1. YZn (110)/InS (010) interface: ML-r2SCAN+rVV10 with HSE06 band edges (remark: this method failed a lab check) n-SBH 0.64 eV
2. ErMg (100)/SiO2 (100) (P41212) interface: ML-r2SCAN+rVV10 with HSE06 band edges (remark: this method failed a lab check; 4f levels left out) n-SBH 2.03 eV
3. ScRh3 (100)/BaSiO3 (001) interface: ML-r2SCAN+rVV10 with HSE06 band edges (remark: this method failed a lab check) n-SBH 1.79 eV
4. Fm-3m ThN(111) on P42/mnm SnO2(110): ML-r2SCAN+rVV10 with HSE06 band edges (remark: this method failed a lab check) n-SBH -0.66 eV
5. Fm-3m Pt(111) on Cmc21 Si2N2O(110): ML-r2SCAN+rVV10 with HSE06 band edges (remark: this method failed a lab check) n-SBH 4.58 eV
6. Pm-3m ScPt3(100) on F-43m BeTe(110): ML-r2SCAN+rVV10 with HSE06 band edges (remark: this method failed a lab check) n-SBH 1.52 eV
7. Fm-3m LaBi(100) on I4/mmm KAgO(110): ML-r2SCAN+rVV10 with HSE06 band edges (remark: this method failed a lab check) n-SBH 0.32 eV
8. Ti (10-11)/InP (100) interface: ML-r2SCAN+rVV10 with HSE06 band edges (remark: this method failed a lab check) n-SBH 0.52 eV
9. Cmcm Nb2B3(010) on P-1 Nb2Se9(010): ML-r2SCAN+rVV10 with HSE06 band edges (remark: this method failed a lab check) n-SBH 0.69 eV
10. P63/mmc Tm(0001) on R-3m Sb2Te3(0001): ML-r2SCAN+rVV10 with HSE06 band edges (remark: this method failed a lab check; 4f levels left out) n-SBH -0.16 eV
11. NbP (001)/rhombohedral BaTiO3 (11-20) interface: ML-r2SCAN+rVV10 with HSE06 band edges (remark: this method failed a lab check) n-SBH 0.26 eV
12. P4/nmm ZrSiSe(001) on Pnna GeAsSe(001): ML-r2SCAN+rVV10 with HSE06 band edges (remark: this method failed a lab check) n-SBH 1.05 eV
13. HfN (100)/ZnCl2 (010) interface: ML-r2SCAN+rVV10 with HSE06 band edges (remark: this method failed a lab check) n-SBH 0.96 eV
14. Rh (100)/SrBi2Ta2O9 (100) interface: ML-r2SCAN+rVV10 with HSE06 band edges (remark: this method failed a lab check) n-SBH 1.09 eV
15. LaCu2 (10-11)/cubic GaN (110) interface: ML-r2SCAN+rVV10 with HSE06 band edges (remark: this method failed a lab check) n-SBH 0.99 eV
16. Cr (100)/LaSF (001) interface: ML-r2SCAN+rVV10 with HSE06 band edges (remark: this method failed a lab check) n-SBH -0.18 eV